Machine-learning estimates, not calculations

Fm-3m Ag(111) on Pm-3m SrTiO3(100)
functional: ML-r2SCAN+rVV10
remark: this method failed a lab check: work of separation
separation work: 0.94 J/m2

Tm(10-10) [P6$_3$/mmc] grown on Nb$_3$Si$_2$(100) [P4/mbm]
functional: ML-r2SCAN+rVV10
separation work: 3.26 J/m2

Ga(100) [Cmce] grown on CaMg$_2$As$_2$(0001) [P-3m1]
functional: ML-r2SCAN+rVV10
remark: this method failed a lab check: work of separation
separation work: 1.01 J/m2

R-3m CdCN2(01-12) on Immm Sr2PdO3(001)
functional: ML-r2SCAN+rVV10
separation work: 0.74 J/m2

YCu$_5$(10-10) [P6/mmm] grown on BaMg$_2$Sb$_2$(0001) [P-3m1]
functional: ML-r2SCAN+rVV10
remark: this method failed a lab check: work of separation
separation work: 1.48 J/m2

LaRh(111) [Cmcm] grown on NaTmS$_2$(10-14) [R-3m]
functional: ML-r2SCAN+rVV10
remark: this method failed a lab check: work of separation
separation work: 1.22 J/m2

Pm-3m CoAl(110) on I-43d Sc4C3(110)
functional: ML-r2SCAN+rVV10
remark: this method failed a lab check: work of separation
separation work: 2.49 J/m2

K$_3$OI(110) [Pm-3m] grown on Ba$_2$ZnSb$_2$(010) [Ibam]
functional: ML-r2SCAN+rVV10
separation work: 0.39 J/m2

Zr$_3$Al$_3$C$_5$(0001) [P6$_3$/mmc] grown on ZnSnAs$_2$(101) [I-42d]
functional: ML-r2SCAN+rVV10
remark: this method failed a lab check: work of separation
separation work: 1.58 J/m2

CuS(0001) [P6$_3$/mmc] grown on ScRh$_3$(111) [Pm-3m]
functional: ML-r2SCAN+rVV10
separation work: 2.95 J/m2

Fm-3m TiN(100) on Pa-3 RuTe2(100)
functional: ML-r2SCAN+rVV10
remark: this method failed a lab check: work of separation
separation work: 0.81 J/m2

TiAl(101) on Y-ended YB2(0001) (aluminium diboride structure)
functional: ML-r2SCAN+rVV10
remark: this method has passed no lab check, and failed one on pairs that react
ideal work of separation (W$_{sep}$): 2.6 J/m2

Co$_2$MnGa(111) [Fm-3m] grown on Mo$_3$Ga(100) [Pm-3n]
functional: ML-r2SCAN+rVV10
separation work: 5.07 J/m2

ZnO$_2$H$_2$(010) [P2$_1$2$_1$2$_1$] grown on Na$_3$P(10-10) [P6$_3$/mmc]
functional: ML-r2SCAN+rVV10
separation work: 1.21 J/m2

PtSi(100) [Pnma] grown on MoP(0001) [P-6m2]
functional: ML-r2SCAN+rVV10
separation work: 4.27 J/m2

I23 Bi12SiO20(110) on I23 Bi12GeO20(110)
functional: ML-r2SCAN+rVV10
separation work: 1.28 J/m2